formula; method; remark; n-SBH [eV]
cubic LaTe (100)/hexagonal WSe2 (0001) Schottky contact; ML-r²SCAN+rVV10 with HSE06 band edges; this method failed a lab check; 0.34
fcc Cu (110)/B3 BeTe (110) Schottky contact; ML-r²SCAN+rVV10 with HSE06 band edges; this method failed a lab check; 1.42
hexagonal Pm (0001)/orthorhombic Zn2SnO4 (001) [spinel (100)] Schottky contact; ML-r²SCAN+rVV10 with HSE06 band edges; "this method failed a lab check; 4f levels left out"; -0.22
cubic VN (100)/rock-salt SrPo (100) Schottky contact; ML-r²SCAN+rVV10 with HSE06 band edges; this method failed a lab check; 0.91
face-centered cubic Pt (110)/monoclinic Lu2WO6 (001) Schottky contact; ML-r²SCAN+rVV10 with HSE06 band edges; this method failed a lab check; 1.64
monoclinic Nb2Se (100)/zircon-type ZrSiO4 (110) Schottky contact; ML-r²SCAN+rVV10 with HSE06 band edges; this method failed a lab check; 1.34
cubic ZrRu (110)/tetragonal BaTiO3 (210) Schottky contact; ML-r²SCAN+rVV10 with HSE06 band edges; this method failed a lab check; 0.09
tetragonal MoSi2 (110)/tetragonal ScVO4 (110) Schottky contact; ML-r²SCAN+rVV10 with HSE06 band edges; this method failed a lab check; 0.41
cubic HfN (100)/rhombohedral NaHoS2 (0001) Schottky contact; ML-r²SCAN+rVV10 with HSE06 band edges; "this method failed a lab check; 4f levels left out"; 0.31
orthorhombic ZrGe2 (010)/tetragonal Ba4Sb2O (001) Schottky contact; ML-r²SCAN+rVV10 with HSE06 band edges; this method failed a lab check; 0.22
cubic LaCd (100)/cubic GaAs (110) Schottky contact; ML-r²SCAN+rVV10 with HSE06 band edges; this method failed a lab check; 0.72
orthorhombic HfSi2 (010)/cubic ZnGa2O4 (100) Schottky contact; ML-r²SCAN+rVV10 with HSE06 band edges; this method failed a lab check; 0.51
Pm-3m ScAl3(111) on P4/nmm WO3(001); ML-r²SCAN+rVV10 with HSE06 band edges; this method failed a lab check; -0.91
TiAl3-type NbGa3 (112)/chalcopyrite MgGeAs2 (110) Schottky contact; ML-r²SCAN+rVV10 with HSE06 band edges; this method failed a lab check; 0.65
tetragonal ZrH2 (101)/rhombohedral ZnSnO3 (11-20) Schottky contact; ML-r²SCAN+rVV10 with HSE06 band edges; this method failed a lab check; -0.24
Fm-3m Ag(110) on R-3m KTbS2(10-14); ML-r²SCAN+rVV10 with HSE06 band edges; "this method failed a lab check; 4f levels left out"; 0.74